Machine-learning estimates, not calculations

{"formula": "monoclinic HfO2", "case": "complex of a S atom occupying an O site and a Fe atom at an interstitial site", "xc": "surrogate HSE06", "remark": "shallow levels aren't counted", "thermodynamic charge transition level (+4/+3) from the valence band [eV]": 1.41}
{"formula": "4H-SiC", "case": "B on C's site next to Cl on Si's site", "xc": "ML-predicted HSE06", "remark": "shallow levels aren't counted", "E(+1/0) − E_VBM [eV]": 1.88}